formula & method & remark & result \\
\hline
glassy GeAlTiON (22.1 at.% Ge, 8.5 at.% Al, 6.3 at.% Ti, 50.5 at.% O and 12.6 at.% N) & ML-HSE06 & a learned potential made the glass & predicted band gap including tail states 3.51 eV \\
amorphous Ga39Si9Se52 & ML-HSE06 & a learned potential made the glass & predicted band gap excluding tail states 2.51 eV \\
glassy Te-As-Sb-Ge-S (30 at.% As, 16 at.% Sb, 10 at.% Ge and 7 at.% S, balance Te) & ML-HSE06 & a learned potential made the glass & predicted band gap excluding tail states 1.43 eV \\
amorphous Si25Ga3Te72 & ML-HSE06 & a learned potential made the glass & predicted band gap excluding tail states 1.67 eV \\
glassy silicon titanium scandium oxide (Si0.71Ti0.17Sc0.12O1.94) & ML-r²SCAN & a learned potential made the glass & predicted band gap including tail states 3.43 eV \\
amorphous As70Al18Ti12 oxide & ML-HSE06 & a learned potential made the glass & predicted band gap including tail states 4.46 eV \\
amorphous Se oxynitride with 23% N & ML-r²SCAN & a learned potential made the glass & predicted band gap including tail states 2.35 eV \\
amorphous Ge31Si12S34Se23 & ML-HSE06 & a learned potential made the glass & predicted band gap excluding tail states 2.44 eV \\
glassy SiAlYON (20.1 at.% Si, 12.2 at.% Al, 7.1 at.% Y, 43.6 at.% O and 17 at.% N) & ML-HSE06 & a learned potential made the glass & predicted band gap including tail states 4.54 eV \\
amorphous Sc42Sb40La18 oxide & ML-r²SCAN & a learned potential made the glass & predicted band gap including tail states 3.37 eV \\
glassy S-Ga-Ge (20 at.% Ga and 12 at.% Ge, balance S) & ML-r2SCAN+D3 & a learned potential made the glass & predicted band gap excluding tail states 2.08 eV \\
glassy SiSrON (23 at.% Si, 18.8 at.% Sr, 44.8 at.% O and 13.4 at.% N) & ML-r²SCAN & a learned potential made the glass & predicted band gap including tail states 3.23 eV \\
amorphous Ga14Ge13Te73 & ML-r2SCAN+D3 & a learned potential made the glass & predicted band gap excluding tail states 0.95 eV \\
glassy Te-As-Si-Se (20 at.% As, 13 at.% Si and 7 at.% Se, balance Te) & ML-r2SCAN+D3 & a learned potential made the glass & predicted band gap excluding tail states 1.15 eV \\
glassy SiLaTaON (25.8 at.% Si, 5.9 at.% La, 5.2 at.% Ta, 42.3 at.% O and 20.8 at.% N) & ML-r²SCAN & a learned potential made the glass & predicted band gap including tail states 2.75 eV \\
glassy Se-S-Bi (25 at.% S and 19 at.% Bi, balance Se) & ML-HSE06 & a learned potential made the glass & predicted band gap excluding tail states 1.84 eV \\